Estimated by a model fitted to DFT

R-3m PdCoO2(0001) on P63/mmc K3As(0001) by surrogate r²SCAN+rVV10 (remark: this method failed a lab check: work of separation) → work of separation 2.21 J/m²
Ir(100) [Fm-3m]/YCu5(10-10) [P6/mmm] junction by surrogate r²SCAN+rVV10 → work of separation 4.8 J/m²
Fm-3m DyH2(111) on 6H SiC(0001)A by surrogate r²SCAN+rVV10 (remark: this method failed a lab check: work of separation) → work of separation 3.09 J/m²
HoTl(111) [Pm-3m]/TaN(10-10) [P-62m] junction by surrogate r²SCAN+rVV10 → work of separation 3.51 J/m²
Fd-3m LaRh2(110) on I4mm BaSrTi2O6(100) [perovskite (110)] by surrogate r²SCAN+rVV10 (remark: this method failed a lab check: work of separation) → work of separation 1.87 J/m²
V3Si(111) [Pm-3n]/BN(0001) [P6_3/mmc] junction by surrogate r²SCAN+rVV10 (remark: this method failed a lab check: work of separation) → work of separation 0.97 J/m²
film of Ca(111) on Al-terminated 211 MAX-type Ta2AlC(0001) by surrogate r²SCAN+rVV10 (remark: this method has passed no lab check, and failed one on pairs that react) → work of separation 1.89 J/m²
SrRuO3(010) [Pnma]/AgCuS(010) [Cmcm] junction by surrogate r²SCAN+rVV10 (remark: this method failed a lab check: work of separation) → work of separation 1.39 J/m²
SrMg(100) [Pm-3m]/SrP(10-10) [P-62m] junction by surrogate r²SCAN+rVV10 (remark: this method failed a lab check: work of separation) → work of separation 1.27 J/m²
V5Si3(110) [I4/mcm]/BaTiO3(010) [Amm2] junction by surrogate r²SCAN+rVV10 (remark: this method failed a lab check: work of separation) → work of separation 1.88 J/m²
V3B4(110) [Immm]/Mo3B2(100) [P4/mbm] junction by surrogate r²SCAN+rVV10 → work of separation 4.83 J/m²
YRh2(111) [Fd-3m]/NbIr3(100) [Pm-3m] junction by surrogate r²SCAN+rVV10 → work of separation 4.56 J/m²